{"compound": "Ni7Ru5", "space_group": "C222", "method": "ML-r2SCAN", "formation energy [eV per atom]": 0.1}
{"compound": "RhCrF6", "space_group": "R-3", "method": "ML-r²SCAN+U", "remark": "without LO-TO splitting", "highest zone-center phonon [cm⁻¹]": 602}
{"compound": "amorphous Hf62As22Sn16 oxide", "method": "ML-r²SCAN+rVV10", "remark": "a learned potential made the glass", "formation energy [eV/atom]": -2.9}
{"compound": "O4SnTi(010)", "space_group": "Cm, monoclinic", "system": "from the bulk band edges", "method": "ML-r2SCAN", "ionization energy [eV]": 7.8}
{"compound": "melt-quenched amorphous Si0.63Hf0.24Ba0.13O0.75N0.75", "method": "ML-r²SCAN+rVV10", "remark": "a learned potential made the glass", "Young's modulus [GPa]": 119}
{"compound": "NaNbO3/KTaO3 on AgSbO3(001)", "method": "an ML model of a dielectric-dependent hybrid with spin–orbit coupling", "remark": "this method failed a lab check", "electron barrier from the first layer into the second [eV]": 0.3}
{"compound": "CeO5RbV(112)", "space_group": "C2/c, monoclinic", "system": "from the bulk band edges", "method": "ML-r2SCAN", "ionization energy [eV]": 6.7}
{"compound": "Na2MgSiS4", "space_group": "C2/c", "system": "Si on Na's site, in the growth that favours it most", "method": "ML-r²SCAN+rVV10 with HSE06 band edges", "remark": "further charges may be stable", "formation energy with Fermi level in mid gap [eV]": 2.3}
{"compound": "CdHfSi6O15·2H2O", "space_group": "C2/m, monoclinic", "method": "ML-r2SCAN", "electron effective mass [electron masses]": 0.6}
{"compound": "ScMg2Ir3", "space_group": "P4/mmm", "method": "ML-r2SCAN", "bulk modulus [GPa]": 162}
{"compound": "LaMg6O8Y(001)", "space_group": "P2_1, monoclinic", "method": "ML-r2SCAN", "adsorption energy of NH3 by r2SCAN [eV]": -1.2}
{"compound": "β-Al0.5In0.5GaO3/β-Al1.5In0.25Ga0.25O3 heterostructure, (−201) orientation, at the in-plane lattice constant of β-AlGaO3", "method": "an ML model of a dielectric-dependent hybrid with spin–orbit coupling", "remark": "this method failed a lab check", "electron barrier from the first layer into the second [eV]": 1.0}